{"compound": "a-Hf0.36Al0.29Si0.22Sc0.13Ox", "method": "ML-r²SCAN with HSE06's shift", "remark": "a learned potential made the glass; this method failed a lab check", "predicted Tauc bandgap E_g [eV]": 5.86}
{"compound": "amorphous Ge56As12Se32", "method": "ML-r²SCAN with HSE06's shift", "remark": "a learned potential made the glass; this method failed a lab check", "predicted Tauc bandgap E_g [eV]": 0.55}
{"compound": "a-Si0.37B0.35Zr0.28Ox", "method": "ML-r²SCAN with HSE06's shift", "remark": "a learned potential made the glass; this method failed a lab check", "predicted Tauc bandgap E_g [eV]": 5.79}
{"compound": "amorphous Nb91Ti7La2 oxide", "method": "ML-r²SCAN with HSE06's shift", "remark": "a learned potential made the glass; this method failed a lab check", "predicted Tauc bandgap E_g [eV]": 4.14}